Estimated by a model fitted to DFT

Compound	System	Theory	Result
polar orthorhombic HfO2	O vacancy next to the Hf_O substitutional defect	ML-predicted HSE06	complex binding energy, Hf_O(0) + v_O(0) → Hf_O–v_O(0) 1.27 eV
α-Al2O3	Ba at a site normally held by Al immediately neighbouring the Zr-on-Al substitution	estimated HSE06	neutral complex dissociation energy 5.51 eV